Surrogate-model predictions

We ran estimated hybrid DFT (HSE06) on Te on N's site next to Ti on Si's site in beta-Si3N4 (P63/m) (remark: shallow levels aren't counted) and found that its (+3/+2) level relative to the valence band maximum is 0.18 eV.

When a defect pair of a C dopant on an Al site and a P dopant on an Al site in corundum (aluminum(III) oxide) is calculated with surrogate hybrid DFT (HSE06) (remark: shallow levels aren't counted), the (-1/-3) level's depth below the conduction band minimum is 2.21 eV.

We ran ML-DFT (r2SCAN) on Si migration by the vacancy mechanism in ZnS (F-43m) (zinc-blende, on Zn's site, paired with a vacancy of Zn, charge 0) and found that its migration barrier is 2.09 eV.

When a defect pair of substitutional Pt and a Fe interstitial defect in diamond cubic elemental silicon is calculated with ML-estimated hybrid DFT (HSE06) (remark: shallow levels aren't counted), the (0/-1) level's depth below the conduction band minimum is 0.21 eV.

When a defect pair of a P dopant on a Ga site and a H interstitial defect in wurtzite gallium mononitride (P6₃mc) is calculated with ML-predicted hybrid DFT (HSE06), the binding energy for EF at the VBM (> 0 is attractive) is -0.66 eV.

We ran estimated hybrid DFT (HSE06) on Ga on Si's site next to Lu on Si's site in alpha-quartz SiO2 (P3221) and found that its binding energy for Ga_Si[-1] + Lu_Si[0] → (Ga_Si–Lu_Si)[-1] (> 0 is attractive) is 0.57 eV.

We ran ML-DFT (r2SCAN) on Niᵢ migration in ordered zinc-blende InGaAs₂ (P4̄m2) (doubly positive) and found that its migration barrier is 0.56 eV.

We ran ML-estimated hybrid DFT (HSE06) on a defect pair of a Ba dopant on a Ga site and a Zn dopant on a Ga site in β-gallium sesquioxide (remark: shallow levels aren't counted) and found that its (0/-1) level relative to the valence band maximum is 1.36 eV.

When a defect pair of a Be dopant on a Zn site and a Sb dopant on a Zn site in zinc-blende ZnTe is calculated with estimated hybrid DFT (HSE06), the binding energy for EF at midgap (> 0 is attractive) is 0.19 eV.

When a defect pair of a C dopant on an O site and a H interstitial defect in α-quartz germanium(IV) oxide is calculated with ML-hybrid DFT (HSE06), the binding energy for C_O[-2] + Hᵢ[+1] → (C_O–Hᵢ)[-1] (> 0 is attractive) is 3.74 eV.

We ran ML-predicted hybrid DFT (HSE06) on a defect pair of a Cl interstitial defect and a Li interstitial defect in fluorite ceric oxide (remark: shallow levels aren't counted) and found that its (+4/+2) level relative to the valence band maximum is 0.38 eV.

When a defect pair of a La dopant on a Hf site and a Te dopant on an O site in hafnium zirconate (Pc) (ordered arrangement of the alloy atoms) is calculated with ML-estimated hybrid DFT (HSE06), the binding energy for La_Hf[-1] + Te_O[0] → (La_Hf–Te_O)[-1] (> 0 is attractive) is 0.38 eV.

When Brᵢ migration in rhombohedral lanthanum aluminium oxide (R3̄c) (singly negative) is calculated with surrogate hybrid DFT (HSE06), the migration barrier is 1.17 eV.

We ran surrogate hybrid DFT (HSE06) on a defect pair of an As dopant on a Si site and a Li interstitial defect in 4H-carborundum (remark: shallow levels aren't counted) and found that its (+2/0) level relative to the valence band maximum is 2.41 eV.

We ran surrogate hybrid DFT (HSE06) on As on In's site next to N on P's site in zinc-blende InP (F-43m) (remark: shallow levels aren't counted) and found that its (+1/0) level relative to the valence band maximum is 0.57 eV.

When a defect pair of a Lu dopant on a W site and a Mn interstitial defect in 2H-tungsten(IV) selenide is calculated with surrogate hybrid DFT (HSE06), the binding energy for EF at the CBM (> 0 is attractive) is 1.19 eV.

We ran estimated hybrid DFT (HSE06) on a defect pair of an In dopant on a Hf site and a P dopant on a Hf site in monoclinic hafnium(IV) oxide and found that its binding energy for In_Hf[-1] + P_Hf[-3] → (In_Hf–P_Hf)[-4] (> 0 is attractive) is -0.31 eV.

We ran estimated hybrid DFT (HSE06) on a vacancy of La next to interstitial Co in hexagonal La2O3 (P-3m1) (remark: shallow levels aren't counted) and found that its (-2/-3) level relative to the valence band maximum is 4.56 eV.

We ran ML-hybrid DFT (HSE06) on a defect pair of a C dopant on a B site and a Li interstitial defect in h-boron nitride and found that its binding energy for C_B[0] + Liᵢ[0] → (C_B–Liᵢ)[0] (> 0 is attractive) is 1.91 eV.

We ran estimated DFT (r2SCAN) on diffusion of the Ga_N-V_N complex in WC-type tantalum(III) nitride (P6̄m2) and found that its migration barrier is 4.99 eV.

When Si migration by the interstitial mechanism in GaSb (F-43m) (zinc-blende, charge -2) is calculated with ML-predicted hybrid DFT (HSE06), the migration barrier is 0.86 eV.

We ran estimated hybrid DFT (HSE06) on a defect pair of a Cu interstitial defect and a vanadium interstitial defect in magnesium monoxide (Fm3̄m) and found that its binding energy for Cuᵢ[+2] + vanadiumᵢ[+2] → (Cuᵢ–vanadiumᵢ)[+4] (> 0 is attractive) is -0.92 eV.

When diffusion of the W_Ni-V_Ni complex in orthorhombic nickel monosilicide (Pnma) is calculated with ML-estimated DFT (r2SCAN), the migration barrier is 2.68 eV.

We ran ML-hybrid DFT (HSE06) on a defect pair of a B dopant on a Be site and a Hf dopant on a Be site in wurtzite beryllium monoxide (remark: shallow levels aren't counted) and found that its (-1/-3) level relative to the valence band maximum is 8 eV.